Read every value below as a machine-learned estimate of what the stated method would give, not as a calculation or measurement. Some random noise has been added.

Density functional theory with estimated r2SCAN meta-GGA puts the interfacial segregation energy (energy at the preferred interface site, taking the semiconductor interior as zero) for an interface between Y<sub>2</sub>C and Si(100) containing the B interstitial (remark: an idealized interface) at -4.0 eV.
We consider a barium–hafnium defect pair (Ba(Si)–Hf(Ge)) in zinc-blende Si0.5Ge0.5 (an ordered alloy), for which the estimated HSE06 hybrid DFT binding energy (positive if they attract) (between neutral defects) is 2.2 eV.
With estimated HSE06 hybrid DFT, the E_bind for neutral defects (isolated defects minus complex) for Au on Si's site next to Sb on Si's site in diamond cubic Si (Fd-3m) is 1.59 eV.
Density functional theory with estimated HSE06 hybrid DFT puts the complex binding energy (neutral pair from neutral constituents, > 0 is attractive) for the H–Ag complex ($\mathrm{H_{Si}}$–$\mathrm{Ag_{i}}$) in zinc blende Si$_{0.5}$Ge$_{0.5}$ (atomically ordered alloy) at 2.61 eV.
With estimated HSE06 hybrid DFT, the stepwise interstitial binding energy for the complex formed when the B interstitial joins a vacancy decorated with three Bi on adjacent substitutional sites in diamond cubic Si (Fd-3m) (remark: all defects neutral) is 3.9 eV.
Estimated r2SCAN meta-GGA puts the segregation energy (negative when the best interface site is more stable than a site inside the semiconductor) for an interface between TaGe<sub>2</sub> and Ge(111) containing Te occupying one Ge site (remark: an idealized interface) at -2.7 eV.
We report the estimated HSE06 hybrid DFT binding energy of the complex (neutral pair from neutral constituents, energy cost of separating the pair) for the Sb<sub>S</sub>-P<sub>W</sub> complex in 2H-WS<sub>2</sub> as 1.06 eV.
